# Machine-learning estimates for real and hypothetical materials

Q: What does ML-DD-RSH-CAM give for a V_{P} center in tetragonal Cd8Ge3P16Sn4Ti [#82] (remark: further charges may be stable)?
A: The E(0/+) - E_VBM is 0.7 eV.

Task: estimate the ML-hybrid DFT (HSE06) result for a F_{S} center in monoclinic AgS2Sb [#15] (remark: further charges may be stable).
Answer: E(0/+) - E_VBM 1.4 eV

Q: What does ML-DD-RSH-CAM give for a Ta_{Ti} center in orthorhombic BaO9Ti4 [#59] (remark: further charges may be stable)?
A: The E(0/+) - E_VBM is 4.6 eV.

Task: estimate the ML-hybrid DFT (HSE06) result for Br on Se's site in Zr2N2Se [P63/mmc] (remark: further charges may be stable).
Answer: E(0/+) - E_VBM 1.2 eV

Task: estimate the ML-r²SCAN with HSE06 band edges result for Au on Zn's site in HgZnS2 [Pmn21] (remark: further charges may be stable).
Answer: E(0/+) - E_VBM 0.4 eV

Task: estimate the ML-DD-RSH-CAM result for a Te_{Hg} center in orthorhombic ordered Hg0.25Cd0.75Te [#31] (remark: further charges may be stable).
Answer: E(0/+) - E_VBM 0.4 eV

Q: What does ML-r²SCAN with HSE06 band edges give for a V_{O} center in tetragonal Ba2O8Sn2Ti [#100] (remark: further charges may be stable)?
A: The E(0/+) - E_VBM is 3.4 eV.

Q: What does ML-hybrid DFT (HSE06) give for a Mg_{Cu} center in tetragonal BeCu2S4Sn [#121] (remark: further charges may be stable)?
A: The E(0/+) - E_VBM is 1.1 eV.